Within ML-r²SCAN+rVV10, the HfTiCu₈Te₈(1 0 0) surface in Ibca is found to have a specific surface energy of 0.44 J/m^2.
the Sn₂P₂O₆(0 1 0) surface in Pc was studied in ML-r²SCAN, where its specific surface energy equals 0.33 J/m^2.
Within ML-r²SCAN, the Na₃YMg₆Si₉N₁₈(101̄3) surface in P6₃mc is found to have an E_vac − E_VBM of 3.79 eV.
Within ML-r²SCAN, the Sr₄Pt₃O₁₀(0 1 0) surface in Cmce (from the bulk band edges) is found to have an E_vac − E_VBM of 3.19 eV.
Within ML-r²SCAN+rVV10 with HSE06 band edges, the AlGaN₂(100) (Pmc2₁) [wurtzite (11-20)]/SrF₂(110) (Fm3̄m) heterojunction is found to have a valence-band edge of the film above that of the substrate of 4.58 eV.
the Sr₄SiTeS(1 0 2) surface in I2₁2₁2₁ was studied in ML-r²SCAN+rVV10, where its specific surface energy equals 0.66 J/m^2.
Within ML-r²SCAN, W₅Si₃/ZnTe(001) is found to have an interface energy of 1.73 J/m^2.
glassy (In₀.₅₈B₀.₂₃Ga₀.₁₉)₂O₃ was studied in ML-r²SCAN+rVV10 (remark: a learned potential made the glass), where its mass density equals 5.77 g/cm3.
the In₂HfO₅(1 1 1) surface in Cmcm was studied in ML-r²SCAN, where its E_vac − E_VBM equals 6.59 eV.
CaO₃ in Aea2 was studied in ML-r²SCAN, quasi-harmonic to first order, where its r²SCAN orientation-averaged coefficient of linear thermal expansion at room temperature equals 13.5 ppm/K.
Within an ML model of the study of a defect (r²SCAN, against HSE06's band edges), Na in an interstitial position (Naᵢ) in La₃SnO₆ in R3̄ (remark: further charges may be stable) is found to have a defect formation energy at mid-gap under the most favorable growth conditions of 1.11 eV.
Within ML-r²SCAN, NbGe₂/AlN(101̄0) is found to have an interface energy of 2.41 J/m^2.
Within ML-r²SCAN+rVV10, glassy Sn-B-O (cation ratio Sn:B = 64:36) (remark: a learned potential made the glass) is found to have a Young modulus of 101 GPa.
Co2Si on Si(001), with segregated Zn was studied in ML-r²SCAN with HSE06 band edges (remark: this method failed a lab check), where its n-type Schottky barrier height equals 0.59 eV.
Within ML-r²SCAN+rVV10, C₁₃H₄F₅N in P1̄ is found to have a shear modulus of 5.7 GPa.
Within ML-r²SCAN, Sn₂GeOsS₄ in P1 is found to have a bulk modulus B of 74 GPa.